Provenance: each value below was estimated by a machine-learned model emulating the named method, and none was calculated or measured. Some random noise has been added.

The table lists the ML-predicted r2SCAN interface segregation energy (referenced to the dopant inside the semiconductor, negative if the best interface site attracts it) for the Hf interstitial at the boundary between Ge(110) and a film of Ti5Si3 (Mn5Si3 type) (remark: an idealized interface) as -4.37 eV.
We consider an overlayer of Re(0001) on zircon-type YVO4(100) with Zr at 1/2 monolayer coverage at the buried interface (remark: this method failed a lab check: a work of adhesion's change between two substrates), for which the ML-predicted r2SCAN+rVV10 interfacial work of separation is 2.4 J/m².
Property: pairwise binding energy; system: substitutional Mg on the Al site and Au occupying one Al site side by side in zinc-blende AlAs (remark: all defects neutral); ML-predicted HSE06 value: 0.53 eV.
As for germanium containing substitutional Ag on the Ge site and La on a host lattice site as nearest neighbours (remark: all defects neutral), the defect-defect binding energy with ML-predicted HSE06 comes out at 1.5 eV.
If you need the interface segregation energy (lowest-energy interface site minus semiconductor bulk site) for interstitial Cl sitting between the Pt film and the Si(110) surface (remark: an idealized interface), ML-predicted r2SCAN gives -5.2 eV.
